Estimates for ideal, clean interfaces

Calculations on HoS (100) on ZnSiAs2 (100) with surrogate r2SCAN+rVV10 (remark: this method failed a lab check: work of separation) yield an interfacial work of separation of 0.9 J/m2.
Calculations on Nb (110) on a Co-terminated CoSi (111) substrate with surrogate r2SCAN+rVV10 (remark: this method has passed no lab check, and failed one on pairs that react) yield an interfacial work of separation of 4.3 J/m2.
Calculations on Pb (100) on ZnF2 (100) with surrogate r2SCAN+rVV10 (remark: this method failed a lab check: work of separation) yield an interfacial work of separation of 0.4 J/m2.
Calculations on I4/mmm Rb2HgO2(101) on R-3m RbErS2(10-11) with surrogate r2SCAN+rVV10 yield an interfacial work of separation of 0.7 J/m2.
With surrogate r2SCAN+rVV10, we obtain for I4/mcm W2B(001) on Pm-3m BaMoO3(100) an interfacial work of separation of 5 J/m2.
Calculations on P63/mmc La(0001) on Cmcm TaB(111) with surrogate r2SCAN+rVV10 yield an interfacial work of separation of 3 J/m2.
Calculations on BaAg2 (112) on YIr2 (110) with surrogate r2SCAN+rVV10 yield an interfacial work of separation of 2.5 J/m2.
Calculations on Os (0001) on a LiGaO2 (010) substrate with surrogate r2SCAN+rVV10 (remark: this method failed a lab check: a work of adhesion's change between two substrates) yield an interfacial work of separation of 1.6 J/m2.
With surrogate r2SCAN+rVV10, we obtain for IrF3 (10-11) on PtS (101) an interfacial work of separation of 0.9 J/m2.
Calculations on Ti3O (10-10) on ScSi (010) with surrogate r2SCAN+rVV10 yield an interfacial work of separation of 2.4 J/m2.
With surrogate r2SCAN+rVV10, we obtain for Pnma MoGe2(101) on R-3m YOF(0001) (remark: this method failed a lab check: work of separation) an interfacial work of separation of 0.6 J/m2.
Calculations on Ca (001) on a Ti-terminated Ti2SnC (0001) substrate with surrogate r2SCAN+rVV10 (remark: this method has passed no lab check, and failed one on pairs that react) yield an interfacial work of separation of 2 J/m2.
Calculations on Ti3AlC (100) on PbSe (110) with surrogate r2SCAN+rVV10 (remark: this method failed a lab check: work of separation) yield an interfacial work of separation of 1.7 J/m2.
Calculations on P4/mbm Hf3Si2(110) on R-3 Mo3Te4(01-12) with surrogate r2SCAN+rVV10 yield an interfacial work of separation of 2.3 J/m2.
Calculations on Fm-3m LaSe(100) on Cmce LaOS(110) with surrogate r2SCAN+rVV10 (remark: this method failed a lab check: work of separation) yield an interfacial work of separation of 1.6 J/m2.
With surrogate r2SCAN+rVV10, we obtain for Pm-3m TmTl(110) on Cmc21 Gd3GaO6(110) (remark: this method failed a lab check: work of separation) an interfacial work of separation of 1.7 J/m2.
With surrogate r2SCAN+rVV10, we obtain for Pb (001) on a Pd2Si (11−21) substrate (remark: this method has passed no lab check, and failed one on pairs that react) an interfacial work of separation of 1.5 J/m2.
Calculations on V2AlC (0001) on Bi2Al4O9 (010) with surrogate r2SCAN+rVV10 (remark: this method failed a lab check: work of separation) yield an interfacial work of separation of 2.7 J/m2.
Calculations on Fm-3m HfC(100) on P21/c La2SiO5(100) with surrogate r2SCAN+rVV10 (remark: this method failed a lab check: work of separation) yield an interfacial work of separation of 1.4 J/m2.
With surrogate r2SCAN+rVV10, we obtain for RuO2 (110) on CdSnAs2 (100) (remark: this method failed a lab check: work of separation) an interfacial work of separation of 1.2 J/m2.
With surrogate r2SCAN+rVV10, we obtain for AgMg (110) on a Pd2Si (0001) substrate (remark: this method has passed no lab check, and failed one on pairs that react) an interfacial work of separation of 2.4 J/m2.
Calculations on KH (100) on Cu2S (101) with surrogate r2SCAN+rVV10 yield an interfacial work of separation of 0.7 J/m2.
Calculations on Cr3C (011) on Ir2Si (010) with surrogate r2SCAN+rVV10 yield an interfacial work of separation of 5.1 J/m2.
With surrogate r2SCAN+rVV10, we obtain for P-6m2 MoP(10-10) on Pnma Ca3AsN(100) (remark: this method failed a lab check: work of separation) an interfacial work of separation of 1.3 J/m2.